Estimates, from a fitted model

# ML-estimated volume per atom V₀ [Å³]; ML-estimated highest Raman-active frequency [cm⁻¹]
Hg2PBr0.04Cl1.96: 24.4 421
Li2Sr3V2Cl4O7: 17.00 956
CsLiFeBAs2O9 (P21/c): 13.87 1176
CePd2Si3 (cerium palladium silicide): 17.40 399
NaO27P4SmTa6: 13.43 1244
Ag2CdSnO4 (silver cadmium tin oxide): 14.88 637
GeH9C3N2Cl3: 12.32 2886
Pt-Zn compound PtZn13: 14.75 225